Estimates for ideal, clean interfaces

Compound, Functional, Remark, Work of separation [J/m²]
HfSe3 (001) [P21/m] deposited on GdTaO4 (001) [P2/c], ML-r²SCAN+rVV10, -, 0.3
Pnma ZrPtGe(101) on Ibam Ti6Ge5(010), ML-r²SCAN+rVV10, -, 2.89
SiO2 (001) [P41212] deposited on Ag2BaGeS4 (001) [I-42m], ML-r²SCAN+rVV10, -, 1.43
V (110) on a Ta2O5 (110) (B-type pentoxide structure) substrate, ML-r²SCAN+rVV10, this method failed a lab check: a work of adhesion's change between two substrates, 2.49
Pm-3m ThTe(110) on R-3c Ni3C(10-14), ML-r²SCAN+rVV10, -, 3.44
ErSb (100) [Fm-3m] deposited on NdGa2 (10-12) [P6/mmm], ML-r²SCAN+rVV10, -, 1.72
LiPd (10-10) [P-6m2] deposited on ZnSnP2 (110) [I-42d], ML-r²SCAN+rVV10, this method failed a lab check: work of separation, 2.36
Rh (111) on a NbSi2 (0001) (C40 structure) substrate, ML-r²SCAN+rVV10, "this method has passed no lab check, and failed one on pairs that react", 5.01
Cr3C2 (001) [Pnma] deposited on ThOS (001) [P4/nmm], ML-r²SCAN+rVV10, this method failed a lab check: work of separation, 2.07
RbDyO2 (0001) [R-3m] deposited on Li2S (111) [Fm-3m], ML-r²SCAN+rVV10, -, 0.22
TaAs2 (10-1) [C2/m] deposited on TlI (001) [Cmcm], ML-r²SCAN+rVV10, this method failed a lab check: work of separation, 0.44
MnF2 (100) [P42/mnm] deposited on P (010) [Cmce], ML-r²SCAN+rVV10, -, 0.28